{"formula": "CsBiBe2Br8", "sg": "P42/mnm", "xc": "ML-r2SCAN", "r2SCAN gap without SOC [eV]": 3.16}
{"formula": "Rb2SbScS4", "sg": "No. 10", "xc": "ML-r2SCAN", "r2SCAN gap without SOC [eV]": 1.52}
{"formula": "BaAlOAs", "sg": "No. 29", "xc": "ML-r2SCAN", "r2SCAN gap without SOC [eV]": 1.82}
{"formula": "C6H7BrTe4", "sg": "P-1", "xc": "ML-r2SCAN", "r2SCAN gap without SOC [eV]": 1.40}
{"formula": "Mg3TeS2", "sg": "No. 71", "xc": "ML-r2SCAN", "r2SCAN gap without SOC [eV]": 1.84}
{"formula": "Y3CoAlS7", "sg": "No. 173", "xc": "ML-r2SCAN", "r2SCAN gap without SOC [eV]": 0.65}
{"formula": "Li2CdZn2O4", "sg": "No. 12", "xc": "ML-r2SCAN", "r2SCAN gap without SOC [eV]": 1.66}
{"formula": "C18H20CuN6O14", "sg": "No. 2", "xc": "ML-r2SCAN", "r2SCAN gap without SOC [eV]": 1.68}
{"formula": "C12H15NO4S", "sg": "P-1", "xc": "ML-r2SCAN", "r2SCAN gap without SOC [eV]": 3.68}
{"formula": "Rb9In3Si2Se15", "sg": "No. 2", "xc": "ML-r2SCAN", "r2SCAN gap without SOC [eV]": 2.05}
{"formula": "Sr3CdCu2Sn2Se2S6", "sg": "Cm", "xc": "ML-r2SCAN", "r2SCAN gap without SOC [eV]": 1.10}
{"formula": "BaSr2SnO5", "sg": "No. 71", "xc": "ML-r2SCAN", "r2SCAN gap without SOC [eV]": 3.32}